Estimates, from a fitted model

Sample: MnFeO2. Known ML-estimated highest zone-centre phonon frequency: 430 cm⁻¹.